TbB12 [Fm-3m, #225] by ML-r²SCAN => Drude plasma frequency 5.38 eV
Fe3LaZn4 [P4/mmm] by ML-r²SCAN => Drude plasma frequency 3.74 eV
Hf5NiRu4 [P4/mmm, #123] by ML-r²SCAN => Drude plasma frequency 3.43 eV
La2Au3Sn6 [I4mm, #107] by ML-r²SCAN => Drude plasma frequency 3.38 eV